Learned estimates of DFT results for known or invented materials.

When Sm2O2S (0001) on a CaAgP (10-10) substrate is calculated with ML-r2SCAN+rVV10 with HSE06 band edges (remark: 4f levels left out), the hole barrier from Sm2O2S into CaAgP is -2.88 eV.
When the Bi–Pt antisite pair in Sr6Bi3Pt2 (R-3m) (charge: 0) is calculated with ML-r²SCAN, the E_f (close antisite pair) is 1.48 eV.
When Sb/InP (001) is calculated with ML-r²SCAN, the interface energy E_int is 0.56 J/m2.
We ran ML-r²SCAN on ZrAgY (P6_3/mmc) and found that its ħω_p (r²SCAN) is 3.15 eV.
We ran ML-r2SCAN+U on Cd4BiRuO10 (R-3m) and found that its compression modulus is 138 GPa.
When a-(Ta2O5)0.274(ZrO2)0.369(HfO2)0.357 is calculated with ML-r2SCAN+rVV10 (remark: a learned potential made the glass), the ΔEf is -3.39 eV/atom.
We ran ML-r²SCAN on scheelite-type sodium lanthanum tungstate (I-4) and found that its formation energy is -2.76 eV/atom.
We ran ML-r²SCAN on Zr2Rh/Si (111) and found that its interface energy E_int is -0.66 J/m2.
We ran ML-r²SCAN on a dilute Rh solute in Mo (Im-3m) and found that its heat of solution with respect to the pure elemental solute is 0.60 eV.
When PbI2 (0001) [4H polytype] on XeF2 (110) is calculated with ML-r2SCAN+rVV10 (remark: this method failed a lab check), the work of separation is 0.12 J/m2.
When YRhZn3 (I4mm) is calculated with ML-r²SCAN, the predicted bandgap is 0.00 eV.
We ran ML-r²SCAN on PdSn/SiGe (001) and found that its interface energy E_int is 0.76 J/m2.
We ran ML-r2SCAN with HSE06's shift on a-(SiO2)0.766(CaO)0.17(P2O5)0.064 (remark: a learned potential made the glass; this method failed a lab check) and found that its predicted Tauc gap is 7.14 eV.
When Hf10Ta3Ti2Cu6 (P6_3/mmc) is calculated with ML-LDA, the shear modulus of elasticity is 53 GPa.
We ran ML-HSE06 on a (011)-oriented surface of LiNbTe3 (Pnma) (from the bulk band edges) and found that its valence band maximum below the vacuum level is 5.02 eV.
We ran ML-r²SCAN on Ra3P4 (P21) and found that its compression modulus is 34.3 GPa.
When Y8GeO3S3 (R-3m) is calculated with ML-r2SCAN+rVV10, the predicted bandgap is 0.00 eV.
When La2Zn2SbPO2 (R3m) is calculated with ML-HSE06, the predicted bandgap is 0.91 eV.
We ran ML-r2SCAN with HSE06 band edges on an arsenic antisite on the indium site (AsIn) in InAl2As3 (P3m1) (defect formation energy minimized over growth conditions) (remark: further charges may be stable) and found that its formation energy for EF in the middle of the band gap is 1.37 eV.
When Hf2Ga3/InGaP2 (110) is calculated with ML-r2SCAN with HSE06 band edges (remark: this method failed a lab check), the Schottky barrier height for electrons is 0.76 eV.
When WMoSi (P-62m) is calculated with ML-r²SCAN, the predicted bandgap is 0.00 eV.
We ran ML-HSE06 on Rb3NpTa2Te6 (C2/m) and found that its predicted bandgap is 0.62 eV.
When amorphous Hf0.6Y0.4O1.8 on monolayer MoS2 is calculated with ML-r2SCAN with hybrid band edges (remark: a learned potential made the glass; this method failed a lab check), the conduction-edge offset (Hf0.6Y0.4O1.8 relative to MoS2) is 2.96 eV.
We ran ML-r2SCAN+rVV10 on Sc3AsSe2 (P4/nmm) and found that its predicted bandgap is 0.00 eV.
When a-In29Ge14Sb28Se29 (at.%) is calculated with ML-r2SCAN with HSE06's shift (remark: a learned potential made the glass; this method failed a lab check), the predicted Tauc gap is 0.28 eV.
When Fe in dilute solid solution in antimony (Sb) (R-3m) is calculated with ML-r2SCAN+rVV10, the heat of solution with respect to the pure elemental solute is 1.74 eV.
We ran ML-r²SCAN on a (100)-oriented surface of FeCo2Sn4 (P4/mmm) and found that its surface energy σ is 0.99 J/m2.
We ran ML-r²SCAN on a-(Ga2O3)0.91(Al2O3)0.09 (remark: a learned potential made the glass) and found that its formation energy E_f is -2.32 eV/atom.
We ran ML-r2SCAN with HSE06 band edges on a selenium antisite on the sulfur site (SeS) in Sc2SeS2 (Immm) (remark: further charges may be stable) and found that its (0/+1) defect level above the top of the valence band is 0.01 eV.
When Hf8Ge3Ti5O32 (P-4) is calculated with ML-r²SCAN, the compression modulus is 219 GPa.
When a (001)-oriented surface of Ti2MnZnGa4 (P4/mmm) is calculated with ML-r²SCAN, the E_vac − EF is 4.17 eV.
We ran ML-r2SCAN+rVV10 on the TiSi2 (001) (C49 structure)–Ni (111) interface (remark: this method failed a lab check) and found that its work of separation is 4.33 J/m2.